Estimated by a model fitted to DFT

Q: What does estimated r2SCAN+rVV10 give for a W(100) [Im3̄m]/hexagonal Co(101̄0) stack?
A: The interface separation energy is 4.62 J/m2.